Output of a DFT surrogate for materials that may not exist (not first-principles results)

Calculations on the magnesium cadmium selenide MgCd$_{4}$Se$_{5}$ (space group I$\bar{4}$m2) with ML-HSE06 with spin-orbit coupling yield a predicted electronic band gap of 1.8 eV.
Calculations on the La$_{2}$O$_{3}$(0001)–Au(001) interface with ML-r2SCAN+rVV10 with HSE06 band edges yield an n-type Schottky barrier of 3.0 eV.
Calculations on Ni2Si on c-BN(001) with ML-r2SCAN with HSE06 band edges (remark: this method failed a lab check) yield an n-type Schottky barrier of 3.3 eV.
Calculations on amorphous Sn49Ga38Zn13 oxide with ML-r2SCAN+rVV10 (remark: a learned potential made the glass) yield a Young's modulus of 126 GPa.
Calculations on Au5Cu2Ag5 (space group C2/m) with ML-DFT (r2SCAN) yield a plasma frequency of 7.6 eV.
With ML-r2SCAN+rVV10, we obtain for 2L-LuBr(OH)$_{2}$ (remark: this method failed a lab check) a separation work of 0.75 J m⁻².
Calculations on non-crystalline Si$_{0.46}$Al$_{0.25}$B$_{0.19}$P$_{0.1}$O$_{1.83}$ with ML-r2SCAN+rVV10 (remark: a learned potential made the glass) yield a Young's modulus of 61 GPa.
Calculations on the gold arsenide AuAs (space group I4$_{1}$/amd) with ML-DFT (r2SCAN) (remark: without LO-TO splitting) yield a top zone-centre optical mode of 230 cm-1.